crystal; theory; remark; density ρ [g/cc]
amorphous zirconium-copper-nitrogen (35 at.% Zr, 35 at.% Cu and 30 at.% N); ML-r2SCAN meta-GGA; a learned potential made the glass; 6.90
amorphous Nb₂₆.₈Ti₆.₇O₃₈.₆N₂₇.₉; ML-r2SCAN+rVV10; a learned potential made the glass; 4.90
amorphous titanium-tungsten (65 at.% Ti and 35 at.% W); ML-r2SCAN meta-GGA; a learned potential made the glass; 9.45
amorphous germanium-antimony (12 at.% Ge and 88 at.% Sb); ML-r2SCAN+rVV10; a learned potential made the glass; 5.99
amorphous Zn76Ti15Nb9 oxide; ML-r2SCAN+rVV10; a learned potential made the glass; 5.28
amorphous Ge51As20Se24S5; ML-r2SCAN+rVV10; a learned potential made the glass; 4.81
amorphous silicon-antimony-tellurium (28 at.% Si, 14 at.% Sb and 58 at.% Te); ML-r2SCAN+rVV10; a learned potential made the glass; 4.69
amorphous Fe81Co12Si7; ML-r2SCAN meta-GGA; a learned potential made the glass; 7.55